formula	space group	theory	imaginary part of the dielectric constant at a wavelength of 633 nm
Al2 Co1 Os1	Fm-3m	ML-r2SCAN	16.0
Ge2 La3 Pd7	I4/mmm	ML-r2SCAN	17.1
As1 S2 Sn4 Te1	P2/m	ML-r²SCAN+rVV10	44.1
Nb1 S8 W3	R-3m	ML-r²SCAN+rVV10	6.2
Ca1 Pt2 Sb1 Si1	P2_1/m	ML-r2SCAN	13.3
Au4 In18 La1 Pd8 Sn2	I-42m	ML-r2SCAN	25.8
Ga5 Ta6	P6_3/mmc	ML-r2SCAN	23.7
Sc2Al	I4/mcm	ML-r2SCAN	13.2
B1 Rh3	P222_1	ML-r2SCAN	26.3
Rh3 Ru1 Zn2	P4/mmm	ML-r2SCAN	30.6
Ag6 Ca2 Sb5	I4/mmm	ML-r2SCAN	15.4
Cu2 Ga1 Th1	P4/mmm	ML-r2SCAN	21.0
Au7 In2 Ir2	C2/m	ML-r2SCAN	20.5
Cu9 Re1 Zr2	P4/mmm	ML-r2SCAN	22.3
Mg1 Ti5 Zn4	Pmmn	ML-r2SCAN	23.7
CaY2Zr6Sn6Au4	R3m	ML-r2SCAN	21.4
Ga1 V6 Y1	P4/mmm	ML-r2SCAN	24.1
Mg4InCo14CuIr	Amm2	ML-r2SCAN	19.8
Al3 Cu13 Ga2 Rh2	Pm-3m	ML-r2SCAN	14.4
Ga8 Rh3	P4/mmm	ML-r2SCAN	17.9
Mg5TiIr6	Immm	ML-r2SCAN	16.1
Al1 Co2 Ga3 Si2	Fmm2	ML-r2SCAN	22.4
La2 N1 Te1	R-3m	ML-r²SCAN+rVV10	2.8
Ag2 Au3 Mg4	C2/m	ML-r2SCAN	12.2
Ca2 Ge1 Pt1	Amm2	ML-r2SCAN	12.9
ZrCoGa5	P4/mmm	ML-r2SCAN	18.9
Mg4Pt2Ga	R-3m	ML-r2SCAN	17.9
Pt1 Ta3 Ti8	R3m	ML-r2SCAN	27.9
Cr2 Pd1 Te4	P2_12_12_1	ML-r2SCAN	12.4
La12Pd5Sn	Immm	ML-r2SCAN	16.7
SrIrCo2	Cmcm	ML-r2SCAN	20.0
Bi18 Ge16 Ni9 Sn8 Zr24	Immm	ML-r2SCAN	22.4